Estimated by a model fitted to DFT

1. ZnTe (F-43m), Fe on Zn's site next to a vacancy of Zn: ML-predicted HSE06 association energy ((Fe_Zn–V_Zn)^• formed from Fe_Zn^• + V_Zn^×, energy released on pairing) 0.27 eV
2. Si, K interstitial defect adjacent to substitutional Au: surrogate HSE06 association energy (neutral defects, energy released on pairing) 1.17 eV
3. beta-Ga2O3 (C2/m), As on O's site next to Na on Ga's site: ML-HSE06 association energy (Fermi energy at the conduction band edge, energy released on pairing) -0.81 eV
4. beta-Si3N4 (P63/m), Te on N's site next to interstitial O: estimated HSE06 association energy (Fermi energy at the valence band edge, energy released on pairing) 1.77 eV
5. m-ZrO2, Zr-site W adjacent to Zr-site Ge: surrogate HSE06 association energy ((Ge_Zr–W_Zr)^•• formed from Ge_Zr^× + W_Zr^••, energy released on pairing) 0.47 eV
6. aluminum nitride AlN, N-site P adjacent to Al-site Li: ML-predicted HSE06 association energy ((Li_Al–P_N)^•••• formed from Li_Al^• + P_N^•••, energy released on pairing) 5.85 eV
7. hexagonal La2O3 (No. 164), La-site Si adjacent to O-site C: ML-predicted HSE06 association energy ((C_O–Si_La)′ formed from C_O′′ + Si_La^•, energy released on pairing) 1.56 eV
8. HfO2 (Pca21), F on O's site next to Nb on Hf's site: ML-estimated HSE06 (remark: shallow levels aren't counted) (+/0) charge transition level below the CBM 1.81 eV
9. indium gallium zinc oxide InGaZnO4 (No. 10), native O interstitial adjacent to Zn-site Fe, alloy in an ordered configuration: ML-estimated HSE06 association energy (neutral defects, energy released on pairing) 0.35 eV
10. alpha-CaF2, Cu interstitial defect adjacent to a Cl interstitial defect: ML-predicted HSE06 association energy (neutral defects, energy released on pairing) 4.53 eV
11. zinc-blende GaAs (F-43m), Ba on Ga's site next to C on Ga's site: ML-HSE06 association energy (neutral defects, energy released on pairing) 2 eV
12. alpha-quartz SiO2 (No. 154), Si monovacancy adjacent to antisite Si on the O sublattice: surrogate HSE06 association energy ((Si_O–V_Si)^•• formed from Si_O^•• + V_Si^×, energy released on pairing) 10.81 eV
13. hafnium zirconium oxide HfZrO4 (No. 7), Hf-site Ta adjacent to Hf-site Ta, alloy in an ordered configuration: ML-estimated HSE06 (remark: shallow levels aren't counted) (0/−) charge transition level above the VBM 5.02 eV
14. zincblende BN, Cu interstitial defect adjacent to B-site Sc: ML-predicted HSE06 (remark: shallow levels aren't counted) (2+/+) charge transition level above the VBM 1.18 eV
15. wurtzite ZnO (P63mc), Cl on O's site next to Mg on Zn's site: ML-estimated HSE06 association energy ((Cl_O–Mg_Zn)^• formed from Cl_O^• + Mg_Zn^×, energy released on pairing) -0.11 eV
16. magnesium oxide MgO, Mg-site P adjacent to Mg-site La: ML-HSE06 association energy ((La_Mg–P_Mg)^× formed from La_Mg^• + P_Mg′, energy released on pairing) 1.05 eV
17. zinc-blende GaP (F-43m), In on Ga's site next to Mo on Ga's site: surrogate HSE06 association energy ((In_Ga–Mo_Ga)^•• formed from In_Ga^× + Mo_Ga^••, energy released on pairing) 0.02 eV
18. 4H-SiC (No. 186), Cr interstitial migration, q = +3: surrogate r²SCAN migration barrier 3.02 eV
19. bulk 2H-WS2 (No. 194), vanadium interstitial migration, q = 0: ML-predicted r²SCAN migration barrier 1.2 eV
20. wurtzite GaN (P63mc), Cu on Ga's site next to Se on N's site: ML-estimated HSE06 (remark: shallow levels aren't counted) (0/−) charge transition level above the VBM 1.27 eV
21. 2H-WSe2, W-site Be adjacent to W-site Ba: surrogate HSE06 association energy ((Ba_W–Be_W)′′′ formed from Ba_W′ + Be_W′′, energy released on pairing) 1.15 eV
22. hafnon (HfSiO4), Cu interstitial defect adjacent to Si-site Re: ML-predicted HSE06 (remark: shallow levels aren't counted) (−/2−) charge transition level above the VBM 5.97 eV
23. BAs (F-43m), Zr migration by the vacancy mechanism, zinc-blende, on B's site, paired with a vacancy of B, charge +2: ML-estimated r²SCAN migration barrier 4.08 eV
24. rutile SnO2 (No. 136), Sn-site Nb adjacent to Sn-site Cu: ML-estimated HSE06 (remark: shallow levels aren't counted) (+/0) charge transition level above the VBM 0.46 eV
25. corundum Al2O3 (No. 167), vacancy-assisted diffusion of substitutional Sr on Al sites, q = -4: surrogate r²SCAN migration barrier 2.68 eV
26. diamond-cubic Ge (Fd-3m), Si on Ge's site next to interstitial Cr: ML-estimated HSE06 association energy (neutral defects, energy released on pairing) 0.11 eV
27. zincblende SiGe (No. 216), Si-site S adjacent to Ge-site O, alloy in an ordered configuration: surrogate HSE06 (remark: shallow levels aren't counted) (2+/+) charge transition level below the CBM 0.82 eV
28. C54 TiSi2 (No. 70), vacancy-assisted diffusion of substitutional Pt on Si sites: ML-estimated r²SCAN migration barrier 1.48 eV
29. rutile GeO2 (No. 136), vacancy-assisted diffusion of substitutional W on Ge sites, q = -2: surrogate r²SCAN migration barrier 3.56 eV
30. rhombohedral YOF (No. 166), Zr interstitial migration, q = +2: estimated HSE06 migration barrier 1.93 eV
31. diamond-cubic C (No. 227), Co interstitial migration, q = +3: ML-predicted r²SCAN migration barrier 2.92 eV
32. bixbyite In2O3 (Ia-3), N on O's site next to Ti on In's site: ML-HSE06 association energy (neutral defects, energy released on pairing) 1.24 eV